{"compound": "InMg3 (103) surface", "space_group": "I4/mmm", "method": "ML-BEEF-vdW, on RPBE's structures", "adsorption energy of CO by BEEF-vdW [eV]": -0.46}
{"compound": "Nb2Mn2Zn2O9 (01-12) surface", "space_group": "P-3c1", "method": "an ML model of the study of adsorption in HSE06 (starting from r2SCAN's structures)", "adsorption energy of OH by HSE06 [eV]": 0.35}
{"compound": "SnCu2SeS2 (011) surface", "space_group": "Imm2", "method": "ML-RPBE", "adsorption energy of OH by RPBE [eV]": 0.66}
{"compound": "Sn3Zr5O (0001) surface", "space_group": "P63/mcm", "method": "ML-r2SCAN", "adsorption energy of F by r2SCAN [eV]": -3.04}
{"compound": "GaAuV6 (100) surface", "space_group": "Pm-3", "method": "an ML model of the study of adsorption in HSE06 (starting from r2SCAN+rVV10's structures)", "adsorption energy of S by HSE06 [eV]": -3.42}
{"compound": "FeCo7P8", "space_group": "Pm", "system": "(20-1) surface", "method": "ML-r2SCAN", "adsorption energy of S by r2SCAN [eV]": -0.82}
{"compound": "Cu7P (111) surface", "space_group": "Fm-3m", "method": "ML-RPBE", "adsorption energy of N by RPBE [eV]": 1.16}
{"compound": "Ga2Pt3In (100) surface", "space_group": "C2/m", "method": "ML-RPBE", "adsorption energy of Cl by RPBE [eV]": -0.54}
{"compound": "Cu2MoTi (115) surface", "space_group": "P4/mmm", "method": "ML-r2SCAN", "adsorption energy of CO by r2SCAN [eV]": -2.54}
{"compound": "HfZrBi", "space_group": "I4mm", "system": "(001) surface", "method": "ML-r2SCAN", "adsorption energy of H by r2SCAN [eV]": -0.22}
{"compound": "V4NaSe5S3 (010) surface", "space_group": "Cm", "method": "an ML model of the study of adsorption in HSE06 (starting from r2SCAN+rVV10's structures)", "adsorption energy of O by HSE06 [eV]": 0.72}
{"compound": "GaTa3B (010) surface", "space_group": "Cmcm", "method": "ML-RPBE", "adsorption energy of O by RPBE [eV]": -2.23}